Estimated by a model fitted to DFT

We ran ML-predicted r²SCAN+rVV10 on cubic CaSe(100) deposited on orthorhombic ThS$_{2}$(100) and found that its work of separation W$_{sep}$ is 0.34 J/m².
When InSe(0001) (P6$_{3}$/mmc) deposited on rhombohedral BaSiF$_{6}$(11-20) is calculated with ML-predicted r²SCAN+rVV10, the work of separation W$_{sep}$ is 0.2 J/m².
We ran ML-predicted r²SCAN+rVV10 on Fd-3m NdPt2(100) on Pm-3n Nb3Sn(111) and found that its work of separation W$_{sep}$ is 3.61 J/m².
When orthorhombic V$_{3}$B$_{4}$(001) deposited on rhombohedral Ba$_{3}$As$_{2}$O$_{8}$(0001) is calculated with ML-predicted r²SCAN+rVV10 (remark: this method failed a lab check: work of separation), the work of separation W$_{sep}$ is 0.65 J/m².
We ran ML-predicted r²SCAN+rVV10 on tetragonal TaTe$_{4}$(110) deposited on cubic ScPt(110) and found that its work of separation W$_{sep}$ is 1.4 J/m².
When tetragonal K$_{2}$HgO$_{2}$(001) deposited on tetragonal CaZnF$_{4}$(001) is calculated with ML-predicted r²SCAN+rVV10, the work of separation W$_{sep}$ is 0.44 J/m².
We ran ML-predicted r²SCAN+rVV10 on monoclinic CuAl(10-1) deposited on hexagonal MnTe(10-10) (remark: this method failed a lab check: work of separation) and found that its work of separation W$_{sep}$ is 1.05 J/m².
When cubic AuZn(100) deposited on orthorhombic RuAs$_{2}$(101) is calculated with ML-predicted r²SCAN+rVV10 (remark: this method failed a lab check: work of separation), the work of separation W$_{sep}$ is 2.35 J/m².